Estimates from a network trained on simulations (not first-principles results):

| formula | functional | remark | electron barrier from the first layer into the second [eV] |
|---|---|---|---|
| In₀.₁₂₅Ga₀.₈₇₅As₀.₁₂₅Sb₀.₈₇₅/InAs₀.₅P₀.₅ heterostructure grown on GaSb(001) | ML-HSE06 with spin–orbit coupling | this method failed a lab check | -0.4 |
| In₀.₄₃₇₅Ga₀.₅₆₂₅As₀.₇₅P₀.₂₅/In₀.₁₈₇₅Al₀.₈₁₂₅Sb heterostructure grown on InP₀.₆₈₇₅Sb₀.₃₁₂₅(001) | ML-HSE06 with spin–orbit coupling | this method failed a lab check | 1.2 |
| Zn0.625Mg0.375S0.9375Te0.0625/MgSe on GaAs(110) | ML-HSE06 with spin–orbit coupling | this method failed a lab check | 0.3 |
| Al₀.₅Ga₀.₅As/InAs₀.₅P₀.₅ heterostructure grown on AlAs(001) | ML-HSE06 with spin–orbit coupling | this method failed a lab check | -0.8 |
| In₀.₁₂₅Al₀.₈₁₂₅Ga₀.₀₆₂₅As₀.₀₆₂₅P₀.₉₃₇₅/Al₀.₃₁₂₅Ga₀.₆₈₇₅As heterostructure grown on In₀.₅₆₂₅Al₀.₄₃₇₅P(001) | ML-HSE06 with spin–orbit coupling | this method failed a lab check | 0.3 |
| AlSb/In₀.₁₂₅Ga₀.₈₇₅As₀.₁₂₅Sb₀.₈₇₅ heterostructure grown on GaSb(001) | ML-HSE06 with spin–orbit coupling | this method failed a lab check | -0.7 |
| In0.6875Al0.3125As/AlP0.75Sb0.25 on In0.625Al0.375As(001) | ML-HSE06 with spin–orbit coupling | this method failed a lab check | 0.1 |
| In₀.₇₅Al₀.₁₈₇₅Ga₀.₀₆₂₅As/In₀.₈₇₅Ga₀.₁₂₅As heterostructure grown on In₀.₃₇₅Al₀.₆₂₅Sb(001) | ML-HSE06 with spin–orbit coupling | this method failed a lab check | -0.2 |
| In0.8125Ga0.1875P/In0.25Al0.75As0.5Sb0.5 on InP(001) | ML-HSE06 with spin–orbit coupling | this method failed a lab check | 0.7 |
| InP/In₀.₂₅Al₀.₇₅As₀.₃₁₂₅Sb₀.₆₈₇₅ heterostructure grown on In₀.₈₁₂₅Al₀.₁₈₇₅As(001) | ML-HSE06 with spin–orbit coupling | this method failed a lab check | 0.8 |
| In₀.₄₃₇₅Ga₀.₅₆₂₅As₀.₁₂₅P₀.₈₇₅/In₀.₄₃₇₅Al₀.₃₁₂₅Ga₀.₂₅As heterostructure grown on GaAs(110) | ML-HSE06 with spin–orbit coupling | this method failed a lab check | -0.1 |
| In₀.₆₈₇₅Ga₀.₃₁₂₅As₀.₄₃₇₅Sb₀.₅₆₂₅/Al₀.₅Ga₀.₅Sb heterostructure grown on In₀.₂₆₉Ga₀.₇₃₁As(110) | ML-HSE06 with spin–orbit coupling | this method failed a lab check | 0.4 |